Approximate values from a learned model.

LaSn6Ni3IrS6 in R-3
functional: ML-r2SCAN meta-GGA
κ_L (avg., isotopically pure, 300 K, r2SCAN-BTE): 1.73 W m⁻¹ K⁻¹

Ta6Ti4Mn5Nb2Os3 in C2/m
functional: ML-r2SCAN meta-GGA
ω_p: 3.37 eV